Values estimated by a neural network (not calculations).

We ran ML-r²SCAN+U on LiAlV2O4 [P2/m] and found that its bulk modulus K is 170 GPa.

We ran ML-r²SCAN on an AlSr gate on silica (remark: a learned potential made the glass) and found that its unrelaxed W_sep is 2.2 J/m^2.

We ran ML-HSE06 on the (012) surface plane of Mg₂(OH)₃Cl [Pnma, no. 62] (from the bulk band edges) and found that its ionization potential (IP) is 8.0 eV.

We ran ML-r²SCAN on Na12Ca2Mg2Cd15Ag14 [P4/mmm] and found that its predicted band gap Eg is 0.0 eV.

When the (101) surface plane of Ba₂SrBeO₄ [P2₁/m, no. 11] is calculated with ML-RPBE, the COOH adsorption energy (RPBE) is -0.3 eV.

When a film of 413 MAX phase AlTi₄N₃ (0001) on trigonal germanium dioxide (101̄1) is calculated with ML-r²SCAN+rVV10 with HSE06 band edges (remark: this method failed a lab check), the Schottky barrier height for electrons is 0.1 eV.

When monoclinic bismuth dioxide (001) grown on monoclinic HgCdO₂ (111̄) is calculated with ML-r²SCAN+rVV10 (remark: this method failed a lab check), the separation work is 0.9 J/m^2.

We ran ML-r²SCAN on amorphous Zn56Zr44 oxide (remark: a learned potential made the glass) and found that its static dielectric constant is 19.

We ran ML-HSE06 on Na4Sc3Nb4VO4 [R-3m] and found that its predicted band gap Eg is 0.0 eV.

When Rb₂Li₂CoF₄ [P312, no. 149] is calculated with ML-r²SCAN, quasi-harmonic to first order, the mean linear thermal expansion coefficient at room temperature from r2SCAN is 30 10⁻⁶/K.

We ran ML-r²SCAN+rVV10 with HSE06 band edges on single-layer lead iodide in contact with osmium (0001) (remark: this method failed a lab check) and found that its Schottky barrier height for electrons is 0.2 eV.

We ran ML-HSE06 on Ga incorporated on the P sublattice in Rb₂Na₄P₆O₁₈·6H₂O [P1̄, no. 2] (remark: further charges may be stable) and found that its E(0/−) - E_VBM is 2.2 eV.

We ran ML-r²SCAN with HSE06 band edges on Pt2Ga3 on c-BN(001) (remark: this method failed a lab check) and found that its Schottky barrier height for electrons is 3.3 eV.

When cubic lithium antimonide (111) grown on trigonal SrMg₂Bi₂ (0001) is calculated with ML-r²SCAN+rVV10 (remark: this method failed a lab check), the separation work is 0.9 J/m^2.

We ran ML-r²SCAN on Ti in dilute solid solution in Mo and found that its enthalpy of dissolution of the solute from its elemental form is -1.0 eV.

When O incorporated on the P sublattice in RbNa₈Ga₃P₆ [Pnma, no. 62] is calculated with ML-HSE06 (remark: further charges may be stable), the E(0/−) - E_VBM is 1.4 eV.

We ran ML-r²SCAN+rVV10 with HSE06 band edges on a film of tetragonal Nb₅Se₄ (100) on cubic magnesium sulfide (100) (remark: this method failed a lab check) and found that its Schottky barrier height for electrons is 1.8 eV.

We ran ML-r²SCAN with hybrid band edges on B₀.₆Hf₀.₄O₁.₂₄N₀.₃₁ on SiGe₃ (remark: a learned potential made the glass; this method failed a lab check) and found that its conduction-band offset ΔEc (B₀.₆Hf₀.₄O₁.₂₄N₀.₃₁ relative to SiGe₃) is 2.7 eV.

When SrZnPF [P4/nmm, no. 129] is calculated with ML-r²SCAN (remark: without LO-TO splitting), the ω_max(Γ) is 335 cm-1.

We ran ML-r²SCAN on crystalline HfPbC2 on amorphous Al2O3 with 2 O/nm² between them (remark: a learned potential made the glass) and found that its unrelaxed W_sep is 2.3 J/m^2.

We ran ML-HSEsol on Mg3AlPTe3 [Pmn21] and found that its ion-clamped dielectric constant is 5.7.

We ran ML-r²SCAN with HSE06's shift on a-Se₄₆As₃₁La₂₃ (remark: a learned potential made the glass; this method failed a lab check) and found that its predicted Tauc gap is 1.7 eV.

When a gold (111)/thorium dioxide (111) (fluorite type) stack is calculated with ML-r²SCAN+rVV10 with HSE06 band edges, the Schottky barrier height for electrons is 3.4 eV.

When HoGa [Cmcm, no. 63] is calculated with ML-r²SCAN, the formation energy per atom is -0.8 eV atom⁻¹.